Estimates for ideal, clean interfaces

Task: estimate the estimated r2SCAN+rVV10 result for hexagonal GaS(0001) on top of orthorhombic Li2PdO2(001).
Answer: work of separation 0.27 J/m²

Q: What does estimated r2SCAN+rVV10 give for LiAlO2(100) covered by Cu3Au(111) (remark: this method failed a lab check: a work of adhesion's change between two substrates)?
A: The work of separation is 0.56 J/m².

Q: What does estimated r2SCAN+rVV10 give for cubic BaMoO3(111) on top of antiperovskite Ti3AlC(100)?
A: The work of separation is 2.62 J/m².

Task: estimate the estimated r2SCAN+rVV10 result for BaSO4(100) covered by TiN(001) (remark: this method failed a lab check: a work of adhesion's change between two substrates).
Answer: work of separation 0.85 J/m²

Task: estimate the estimated r2SCAN+rVV10 result for cubic LaPd3(110) on top of orthorhombic AuSn4(001).
Answer: work of separation 2.52 J/m²

Task: estimate the estimated r2SCAN+rVV10 result for tetragonal TiSb2(101) on top of tetragonal WB(001).
Answer: work of separation 2.45 J/m²

Task: estimate the estimated r2SCAN+rVV10 result for orthorhombic SrGd2O4(001) on top of cubic BAs(110).
Answer: work of separation 1.16 J/m²

Q: What does estimated r2SCAN+rVV10 give for P63/mmc Ti2GaN(0001) on P-3m1 La2O3(0001) (remark: this method failed a lab check: work of separation)?
A: The work of separation is 2.24 J/m².

Task: estimate the estimated r2SCAN+rVV10 result for tetragonal Pd4S(100) on top of cubic ZrO2(110) (remark: this method failed a lab check: work of separation).
Answer: work of separation 1.63 J/m²

Task: estimate the estimated r2SCAN+rVV10 result for P63/mmc Ta4AlC3(0001) on Pm-3m NdZn(110).
Answer: work of separation 3.21 J/m²

Q: What does estimated r2SCAN+rVV10 give for anti-ThCr2Si2-type Gd2BiO2(001) on top of cubic TbHg(111)?
A: The work of separation is 2.4 J/m².

Q: What does estimated r2SCAN+rVV10 give for monoclinic NbTe2(10-1) on top of orthorhombic Ni2Ge(001)?
A: The work of separation is 1.4 J/m².

Task: estimate the estimated r2SCAN+rVV10 result for Cmcm ZrSi(001) on Fm-3m Ag(111).
Answer: work of separation 2.15 J/m²

Task: estimate the estimated r2SCAN+rVV10 result for I41/amd HfSiO4(101) on R-3m RbLaSe2(10-14).
Answer: work of separation 0.93 J/m²

Task: estimate the estimated r2SCAN+rVV10 result for Ta2O5(111) covered by Sn(100) (remark: this method failed a lab check: a work of adhesion's change between two substrates).
Answer: work of separation 0.46 J/m²

Q: What does estimated r2SCAN+rVV10 give for face-centered cubic Ni(111) on top of orthorhombic Ag3Sn(001)?
A: The work of separation is 2.62 J/m².

Q: What does estimated r2SCAN+rVV10 give for YF3(111) covered by Cu(111) (remark: this method failed a lab check: a work of adhesion's change between two substrates)?
A: The work of separation is 0.53 J/m².

Q: What does estimated r2SCAN+rVV10 give for α-Al(110) on top of trigonal Ti2O(01-11)?
A: The work of separation is 2.33 J/m².

Q: What does estimated r2SCAN+rVV10 give for Fm-3m La(110) on Cmcm TiSi2(010)?
A: The work of separation is 2.97 J/m².

Q: What does estimated r2SCAN+rVV10 give for β-MoTe2(001) on top of orthorhombic BaZnOS(110) (remark: this method failed a lab check: work of separation)?
A: The work of separation is 0.52 J/m².

Task: estimate the estimated r2SCAN+rVV10 result for hexagonal Nb5N6(0001) on top of trigonal TiTe2(0001).
Answer: work of separation 1.79 J/m²

Task: estimate the estimated r2SCAN+rVV10 result for Fm-3m NiSi2(111) on P-6m2 WC(10-11).
Answer: work of separation 3.31 J/m²

Q: What does estimated r2SCAN+rVV10 give for trirutile ZnSb2O6(101) on top of rhombohedral NaTlO2(10-14)?
A: The work of separation is 0.74 J/m².

Q: What does estimated r2SCAN+rVV10 give for P-3m1 Co2AlSi2(11-20) on Fm-3m Rh2P(110)?
A: The work of separation is 3.61 J/m².